Estimated by a model fitted to DFT

Q: What does ML-estimated HSE06 give for Mg on B's site next to Mn on B's site in h-BN (space group P63/mmc) (remark: shallow levels aren't counted)?
A: The transition level ε(1-/2-) measured from the VBM is 4.41 eV.

Q: What does ML-HSE06 give for the Sb–vacancy pair moving on the Ge sublattice in Ge (-2 charge state)?
A: The migration barrier is 0.87 eV.

Q: What does ML-predicted HSE06 give for C_Ti–Nb_Ti in rutile (TiO2) (remark: shallow levels aren't counted)?
A: The transition level ε(2+/1+) measured from the VBM is 0.43 eV.

Q: What does surrogate HSE06 give for B_Ga–Na_Ga in GaN (remark: shallow levels aren't counted)?
A: The transition level ε(1+/0) measured from the VBM is 0.26 eV.